# Approximate values from a learned model for real and hypothetical materials

ML-DFT (r2SCAN) gives SmMo2 in P63/mmc a states at Fermi level of 0.98 per eV per atom. ML-DFT (r2SCAN) gives La2FeCoPd2 in P-4m2 a states at Fermi level of 0.63 per eV per atom. ML-DFT (r2SCAN) predicts that Rh5In3 in No. 65 has a states at Fermi level of 0.74 per eV per atom. ML-DFT (r2SCAN) gives Ni5CuAl4 in No. 12 a states at Fermi level of 0.430 per eV per atom.